Estimates for ideal, clean interfaces

At the ML-estimated r2SCAN+rVV10 level, InGaSb$_2$(100) [zincblende (110)] with an Al(111) overlayer (remark: this method failed a lab check: work of separation) shows a work of separation of 0.84 J/m². According to ML-estimated r2SCAN+rVV10, Cu$_2$MgSiS$_4$(010) with a NbGa$_3$(001) overlayer (remark: this method failed a lab check: work of separation) has a work of separation of 1.14 J/m².